Fm-3m YSe(100) on Fm-3m YN(100); ML-r2SCAN+rVV10 (remark: this method failed a lab check); interfacial work of separation: 0.91 J/m2